Values estimated by a neural network for materials that may not exist (not simulated directly):

[ML-PBEsol+U] Ca2TaVO6 (space group P21/c): static dielectric constant κ = 26
[ML-HSE] tetragonal Ti5TeO13 (space group P-4m2): static dielectric constant κ = 46
[ML-r2SCAN and r2SCAN+rVV10] rhombohedral MgGa2Se4 (space group R-3m): static dielectric constant κ = 10
[ML-r²SCAN] monoclinic Zn2Sn2SbAs3 (space group C2): static dielectric constant κ = 17
[ML-r²SCAN] SrLa2Mg2Nb3N9 (space group P21/m): static dielectric constant κ = 24
[ML-r²SCAN] monoclinic AcAsO3 (space group P21/m): static dielectric constant κ = 18
[ML-r²SCAN] Hf2Ni2InSb (space group I-42d): static dielectric constant κ = 24
[ML-r²SCAN] orthorhombic LiYBaWN4 (space group Pna21): static dielectric constant κ = 14